These calculated values have been blurred a little, so none is exact.

The approximate DFT-HSE06 number for the energy at the top of the highest solute-atom jump of F migration by the vacancy mechanism in HfO2 (P21/c, monoclinic, on O's site, paired with a vacancy of O, charge +3) (remark: The guest and the vacancy have formal charges of one sign, so they may repel, and be kept together only by the definition) is about 1.04 eV.
For the energy at the top of the highest solute-atom jump for Pd migration by the vacancy mechanism in TiC (Fm-3m, rock-salt, on Ti's site, paired with a vacancy of Ti) (remark: The search reached its limit of time before it had tried every likely hop, so a lower path is likelier than usual; The C atoms round a vacancy of Ti can bond to each other in many ways, of which a search meets only some), the approximate DFT-r2SCAN value is about 4.56 eV.
The energy at the top of the highest solute-atom jump obtained with approximate DFT-HSE06 for La-vacancy-assisted migration of La-site Ca in lanthanum oxide (La2O3) (P-3m1, hexagonal, q = -4) (remark: The guest and the vacancy have formal charges of one sign, so they may repel, and be kept together only by the definition) is 1.5 eV.
In the approximate DFT-HSE06 description of Sc-vacancy-assisted migration of Sc-site Ca in scandium oxide (Sc2O3) (Ia-3, bixbyite, q = -4) (remark: The guest and the vacancy have formal charges of one sign, so they may repel, and be kept together only by the definition), the energy at the top of the highest solute-atom jump is 1.3 eV.
If approximate DFT-HSE06 is used for S-vacancy-assisted migration of S-site Se in zinc sulfide (ZnS) (F-43m, zinc-blende, q = +2), the resulting energy at the top of the highest solute-atom jump is 1.3 eV.
The energy at the top of the highest solute-atom jump obtained with approximate DFT-r2SCAN for Pt migration by the vacancy mechanism in Cu (Fm-3m, fcc, on Cu's site, paired with a vacancy of Cu) is about 0.9 eV.
According to approximate DFT-r2SCAN, the energy at the top of the highest solute-atom jump for B-vacancy-assisted migration of B-site Al in boron nitride (BN) (F-43m, zinc-blende, q = -3) equals 0.2 eV.
Result for Ga-vacancy-assisted migration of Ga-site Be in gallium oxide (Ga2O3) (C2/m, β-phase, q = -4) (remark: The guest and the vacancy have formal charges of one sign, so they may repel, and be kept together only by the definition), approximate DFT-HSE06 level, energy at the top of the highest solute-atom jump: 1.49 eV.
The approximate DFT-r2SCAN result for the energy at the top of the highest solute-atom jump of Ti migration by the vacancy mechanism in ZnSe (F-43m, zinc-blende, on Zn's site, paired with a vacancy of Zn, charge 0) is 1.1 eV.
We consider Ir-vacancy-assisted migration of Ir-site Ti in iridium (Ir) (Fm-3m, fcc), for which the approximate DFT-r2SCAN energy at the top of the highest solute-atom jump is 1.6 eV.
